Estimated by a model fitted to DFT

Q: What does ML-estimated HSE06 give for Mo on Al's site next to Zr on Al's site in zinc-blende AlAs (remark: shallow levels aren't counted)?
A: The (+1/0) level measured from the valence band maximum is 1.37 eV.

Task: estimate the ML-predicted HSE06 result for the Ge_Hf-Sn_Hf complex in HfSiO4 [I41/amd].
Answer: binding energy (positive if they attract) (Fermi level at the conduction band's bottom) -0.79 eV

Q: What does ML-predicted HSE06 give for oxygen replacing a germanium atom paired with palladium at a germanium site in diamond-cubic Ge?
A: The charge-neutral pair binding energy is 1.73 eV.

Task: estimate the estimated HSE06 result for a Hf_Al substitution beside substitutional carbon on the oxygen sublattice in θ-Al2O3.
Answer: pair binding energy (C_O(+2) + Hf_Al(+1) → C_O–Hf_Al(+3)) -1 eV

Q: What does ML-predicted HSE06 give for Al on Mo's site next to interstitial S in bulk 2H-MoS2?
A: The binding energy (positive if they attract) (Al_Mo(-1) + S_i(0) → Al_Mo–S_i(-1)) is 2.04 eV.

Task: estimate the ML-predicted HSE06 result for the Y_Ga-Co_i complex in beta-Ga2O3 [C2/m].
Answer: Fermi-level-dependent binding energy at the conduction band's bottom 0.05 eV

Task: estimate the estimated HSE06 result for the In_C-S_Si pair in 4H-SiC (remark: shallow levels aren't counted).
Answer: ε(+2/+1) measured down from the conduction band edge 2.63 eV

Q: What does ML-HSE06 give for a Ge-for-Ga substitution neighboring a vanadium interstitial defect in GaN (remark: shallow levels aren't counted)?
A: The (+/0) CTL above the VBM is 3.08 eV.

Task: estimate the ML-HSE06 result for Sr on Al's site next to interstitial O in wurtzite AlN.
Answer: energy gain upon Sr_Al(-1) + O_i(0) → Sr_Al–O_i(-1) 0.74 eV

Task: estimate the ML-predicted HSE06 result for Be on Zr's site next to interstitial Na in monoclinic ZrO2 [P21/c].
Answer: binding energy (positive if they attract) (Fermi level at the conduction band's bottom) 1.37 eV

Q: What does ML-estimated HSE06 give for substitutional As on the O sublattice paired with In replacing a Hf atom in monoclinic HfO2 [P21/c] (remark: shallow levels aren't counted)?
A: The position of the +1/0 level above the VBM is 2.48 eV.

Task: estimate the ML-predicted HSE06 result for a complex of Sc in place of one Hf atom and a W_Hf substitution in Hf0.5Zr0.5O2 in hafnia's polar orthorhombic form, with Hf and Zr in alternate (001) planes.
Answer: energy released by the reaction Sc_Hf(-1) + W_Hf(-4) → Sc_Hf–W_Hf(-5) -0.37 eV

Task: estimate the estimated HSE06 result for an extra Co atom between lattice sites as a nearest neighbour of the H interstitial in rutile TiO2.
Answer: equilibrium binding energy at mid-gap 0.02 eV

Q: What does ML-estimated HSE06 give for Pt on C's site next to interstitial Mn in cubic diamond (C)?
A: The binding energy (positive if they attract) (Pt_C(-1) + Mn_i(+1) → Pt_C–Mn_i(0)) is 4.31 eV.

Task: estimate the ML-estimated HSE06 result for the C-on-P substitution with a single Zn atom replacing Ga as its nearest neighbour in zinc-blende GaP [F-43m].
Answer: binding energy of the pair in charge state -1 -0.18 eV

Q: What does estimated HSE06 give for the 1NN complex of a single Sc atom replacing La with Y occupying one La site in rhombohedral LaAlO3?
A: The binding energy (Fermi level at the valence band's top) is 0.06 eV.

Task: estimate the ML-predicted HSE06 result for a complex of Pd substituting for Si and an extra, interstitial O atom in c-Si.
Answer: binding energy of the pair in charge state 0 0.57 eV

Q: What does ML-predicted HSE06 give for a nearest-neighbor pair of substitutional molybdenum on the indium sublattice and lutetium substituting for indium in bixbyite In2O3 (remark: shallow levels aren't counted)?
A: The ε(+2/+1) above the valence band maximum is 2.34 eV.

Task: estimate the ML-HSE06 result for a complex of O in place of one Sr atom and P in place of one O atom in tetragonal SrTiO3 [I4/mcm].
Answer: defect-pair binding energy for O_Sr(0) + P_O(-1) → O_Sr–P_O(-1) 2.1 eV

Task: estimate the ML-estimated HSE06 result for Be occupying one Zn site adjacent to Fe occupying one Zn site in wurtzite ZnO.
Answer: complex binding energy for total charge +1 0.1 eV

Task: estimate the ML-estimated HSE06 result for a nearest-neighbor pair of a Be_Si substitution and substitutional As on the O sublattice in zircon (ZrSiO4).
Answer: energy gain upon As_O(+3) + Be_Si(-2) → As_O–Be_Si(+1) 4.33 eV

Q: What does surrogate HSE06 give for the H interstitial directly beside a vacancy on the Si sublattice in α-quartz SiO2 [P3221] (remark: shallow levels aren't counted)?
A: The ε(+1/0) above the valence band maximum is 2.2 eV.

Task: estimate the surrogate HSE06 result for Fe on Sn's site next to Nb on Sn's site in rutile SnO2.
Answer: binding energy at E_F = the conduction band's bottom 0.23 eV

Q: What does surrogate HSE06 give for As on Ge's site next to P on Ge's site in quartz-type GeO2?
A: The neutral binding energy is 3.06 eV.